These calculated values have been blurred a little, so none is exact.

This section concerns the junction between InGaAs (In fraction 0.0625) and AlGaAs (Al fraction 0.625) on GaAs(001), whose ΔE<sub>v</sub> (In<sub>0.0625</sub>Ga<sub>0.9375</sub>As relative to Al<sub>0.625</sub>Ga<sub>0.375</sub>As) in approximate HSE06 + spin-orbit coupling is 0.40 eV.
This section concerns the junction between AlAsP (P fraction 0.0625) and InGaP (In fraction 0.625) on GaAs(001), whose ΔE<sub>v</sub> (AlAs<sub>0.9375</sub>P<sub>0.0625</sub> relative to In<sub>0.625</sub>Ga<sub>0.375</sub>P) in approximate HSE06 + spin-orbit coupling is about -0.01 eV.
When the junction between PbSnO<sub>3</sub> and KTa<sub>0.75</sub>Nb<sub>0.25</sub>O<sub>3</sub> on NdScO<sub>3</sub>(001) is treated with approximate dielectric-dependent hybrid + spin-orbit coupling, the ΔE<sub>v</sub> (PbSnO<sub>3</sub> relative to KTa<sub>0.75</sub>Nb<sub>0.25</sub>O<sub>3</sub>) is about 0.7 eV.
The value we adopt for the approximate dielectric-dependent hybrid + spin-orbit coupling ΔE<sub>v</sub> (PbZrO<sub>3</sub> relative to BaZrO<sub>3</sub>) of the junction between PbZrO<sub>3</sub> and BaZrO<sub>3</sub> on BaZrO<sub>3</sub>(001) is about 1.02 eV.
Approximate HSE06 + spin-orbit coupling ΔE<sub>v</sub> (InP relative to AlAs<sub>0.5625</sub>Sb<sub>0.4375</sub>) for InP/AlAs0.5625Sb0.4375 on InP(110): -0.39 eV.
The approximate HSE06 + spin-orbit coupling prediction for the ΔE<sub>v</sub> (Zn<sub>0.75</sub>Cd<sub>0.25</sub>S<sub>0.8125</sub>Se<sub>0.1875</sub> relative to Zn<sub>0.6875</sub>Cd<sub>0.3125</sub>S) of Zn0.75Cd0.25S0.8125Se0.1875/Zn0.6875Cd0.3125S on Zn0.6875Cd0.3125S(001) is 0.40 eV.
At the approximate dielectric-dependent hybrid + spin-orbit coupling level, the ΔE<sub>v</sub> (SrTiO<sub>3</sub> relative to AgTa<sub>0.75</sub>Sb<sub>0.25</sub>O<sub>3</sub>) for SrTiO3/AgTa0.75Sb0.25O3 on SrTiO3(001) is 0.13 eV.
Our approximate HSE06 + spin-orbit coupling estimate of the ΔE<sub>v</sub> (Si<sub>0.34375</sub>Ge<sub>0.65625</sub> relative to Si<sub>0.5</sub>Ge<sub>0.5</sub>) for the junction between SiGe (Ge fraction 0.65625) and SiGe (Ge fraction 0.5) on Si<sub>0.5</sub>Ge<sub>0.5</sub>(110) is about 0.22 eV.
When Si0.15625Ge0.84375/Si0.34375Ge0.65625 on Ge(001) is treated with approximate HSE06 + spin-orbit coupling, the ΔE<sub>v</sub> (Si<sub>0.15625</sub>Ge<sub>0.84375</sub> relative to Si<sub>0.34375</sub>Ge<sub>0.65625</sub>) is about -0.3 eV.
[approximate dielectric-dependent hybrid + spin-orbit coupling] The ΔE<sub>v</sub> (LaGaO<sub>3</sub> relative to KTaO<sub>3</sub>) for the junction between LaGaO<sub>3</sub> and KTaO<sub>3</sub> on LaGaO<sub>3</sub>(001) is 0.2 eV.
When the junction between β-AlGaO<sub>3</sub> and β-Al<sub>1.5</sub>In<sub>0.25</sub>Ga<sub>0.25</sub>O<sub>3</sub> on β-Ga<sub>2</sub>O<sub>3</sub>(−201) (remark: this method failed a lab check: barrier for holes) is treated with approximate dielectric-dependent hybrid + spin-orbit coupling, the ΔE<sub>v</sub> (β-AlGaO<sub>3</sub> relative to β-Al<sub>1.5</sub>In<sub>0.25</sub>Ga<sub>0.25</sub>O<sub>3</sub>) is about 0.1 eV.
This section concerns the junction between HgCdTe (Hg fraction 0.3125) and CdTe on CdTe(110), whose ΔE<sub>v</sub> (Hg<sub>0.3125</sub>Cd<sub>0.6875</sub>Te relative to CdTe) in approximate HSE06 + spin-orbit coupling is about 0.0 eV.
With the approximate HSE06 + spin-orbit coupling functional, the ΔE<sub>v</sub> (In<sub>0.0625</sub>Ga<sub>0.9375</sub>As<sub>0.8125</sub>Sb<sub>0.1875</sub> relative to AlAs<sub>0.8125</sub>Sb<sub>0.1875</sub>) for the junction between In<sub>0.0625</sub>Ga<sub>0.9375</sub>As<sub>0.8125</sub>Sb<sub>0.1875</sub> and AlAsSb (Sb fraction 0.1875) on AlAs<sub>0.8125</sub>Sb<sub>0.1875</sub>(110) works out to about 0.20 eV.
Checked the approximate HSE06 + spin-orbit coupling ΔE<sub>v</sub> (In<sub>0.0625</sub>Al<sub>0.5625</sub>Ga<sub>0.375</sub>N relative to In<sub>0.125</sub>Al<sub>0.4375</sub>Ga<sub>0.4375</sub>N) for the junction between In<sub>0.0625</sub>Al<sub>0.5625</sub>Ga<sub>0.375</sub>N and In<sub>0.125</sub>Al<sub>0.4375</sub>Ga<sub>0.4375</sub>N on GaN(0001) (remark: this method failed a lab check: barrier for holes) and got about -0.2 eV.
Applied to the junction between In<sub>0.75</sub>Ga<sub>0.25</sub>As<sub>0.5</sub>Sb<sub>0.5</sub> and AlGaSb (Al fraction 0.8125) on InAs(001), approximate HSE06 + spin-orbit coupling gives the ΔE<sub>v</sub> (In<sub>0.75</sub>Ga<sub>0.25</sub>As<sub>0.5</sub>Sb<sub>0.5</sub> relative to Al<sub>0.8125</sub>Ga<sub>0.1875</sub>Sb) as about 0.1 eV.
This section concerns the junction between In<sub>0.1875</sub>Al<sub>0.8125</sub>As<sub>0.125</sub>P<sub>0.875</sub> and In<sub>0.0625</sub>Al<sub>0.9375</sub>As<sub>0.625</sub>P<sub>0.375</sub> on GaAs(001), whose ΔE<sub>v</sub> (In<sub>0.1875</sub>Al<sub>0.8125</sub>As<sub>0.125</sub>P<sub>0.875</sub> relative to In<sub>0.0625</sub>Al<sub>0.9375</sub>As<sub>0.625</sub>P<sub>0.375</sub>) in approximate HSE06 + spin-orbit coupling is about -0.19 eV.
Within the approximate HSE06 + spin-orbit coupling approximation, the ΔE<sub>v</sub> (Hg<sub>0.5</sub>Mg<sub>0.5</sub>Se<sub>0.75</sub>Te<sub>0.25</sub> relative to ZnTe) for Hg0.5Mg0.5Se0.75Te0.25/ZnTe on GaSb(001) takes the value about -0.51 eV.
With the approximate HSE06 + spin-orbit coupling functional, the ΔE<sub>v</sub> (Si<sub>0.375</sub>Ge<sub>0.625</sub> relative to Si<sub>0.46875</sub>Ge<sub>0.40625</sub>Sn<sub>0.125</sub>) for the junction between SiGe (Ge fraction 0.625) and Si<sub>0.46875</sub>Ge<sub>0.40625</sub>Sn<sub>0.125</sub> on Ge(001) works out to -0.1 eV.
